Predictions of a model fitted to DFT for known or invented materials:

Calculations on a B₂MoO₆(0001) slab (space group P3̄c1) with ML-DFT-r2SCAN yield an ionization potential of 8.4 eV. With ML-r2SCAN+rVV10, we obtain for YOF(0001) (R3̄m) deposited on Y₂SiO₅(101̄) (C2/c) (remark: this method failed a lab check) an interfacial work of separation of 1.1 J/m^2. With ML-r2SCAN+rVV10, we obtain for Y₈SiTe₃S₃ (space group R3̄m) an E_f of -1.7 eV atom⁻¹. Calculations on TbAs(100) (Fm3̄m) on a CaNb₂O₄(010) (Pbcm) substrate with ML-r2SCAN+rVV10 with HSE06 band edges (remark: this method failed a lab check; 4f levels left out) yield a barrier height ΦBn of 2.2 eV. With ML-r2SCAN+U, we obtain for Ac₂FeAlO₆ (space group P4/mbm) an effective mass of electrons of 10 m₀. With ML-r2SCAN with HSE06 band edges, we obtain for the AlGaN₂(0001̄)–Sn interface (remark: this method failed a lab check) a barrier height ΦBn of 2.2 eV. With ML-r2SCAN+rVV10, we obtain for amorphous Si50N32H12B6 at 2.424 g/cm³ (remark: a learned potential made the glass) a formation energy per atom (E_form) of -0.5 eV atom⁻¹. With ML-r2SCAN with HSE06 band edges, we obtain for a vacant Ni site in NiSn₂O₅ (space group Cmcm) (at the allowed chemical potentials that minimize its formation energy) (remark: further charges may be stable) a defect formation enthalpy with the Fermi energy at midgap of 3.0 eV.